# ML estimates for possibly hypothetical materials

ML-r2SCAN+rVV10 predicts that NbAg$_2$Te$_3$ in Fm-3m has a plasma frequency of 2.22 eV.
ML-r2SCAN+rVV10, from the Fermi surface predicts that NiAuSn in Pnma has a mean plasma frequency of 5.17 eV.
ML-r²SCAN predicts that Hf$_2$Nb$_2$Rh in R3 has a plasma frequency of 2.95 eV.
ML-r²SCAN predicts that MgV$_5$ in Cmmm has a plasma frequency of 2.65 eV.
ML-r²SCAN predicts that BaHAu$_2$In in I-4m2 has a plasma frequency of 4.82 eV.
ML-r²SCAN predicts that V$_{14}$FeRu in P4/mmm has a plasma frequency of 5.61 eV.
ML-r²SCAN predicts that Mo$_4$Nb$_3$ in Immm has a plasma frequency of 7.33 eV.
ML-r2SCAN+rVV10 predicts that MgGe$_2$ in I-42d has a plasma frequency of 2.41 eV.
ML-r²SCAN predicts that AgAu4Sn in C2/m has a plasma frequency of 6.79 eV.
ML-r²SCAN gives Sr$_2$Mg$_3$Nb$_{15}$Mo$_{10}$ in P4$_2$nm a plasma frequency of 3.25 eV.
ML-r²SCAN gives BiNb$_6$S$_8$ in P-3 a plasma frequency of 2.21 eV.
ML-r²SCAN gives Hf$_2$TaAg$_4$SnPt$_4$ in P-1 a plasma frequency of 3.06 eV.